A fitted model's guesses for real and hypothetical materials (not calculations):

Q: What does ML-r2SCAN+rVV10 give for weberite-type Gd<sub>3</sub>NbO<sub>7</sub> in #63?
A: The conduction-band effective mass is 2.01 m₀.

Task: estimate the ML-r²SCAN result for B<sub>6</sub>O<sub>12</sub>PrY in #2.
Answer: conduction-band effective mass 6.4 m₀

Q: What does ML-r2SCAN+U give for Fe<sub>2</sub>K<sub>2</sub>O<sub>8</sub>SiSn in #4?
A: The conduction-band effective mass is 11.7 m₀.

Q: What does ML-r2SCAN+rVV10 give for C4H10NiN12 in P21/c?
A: The conduction-band effective mass is 11.2 m₀.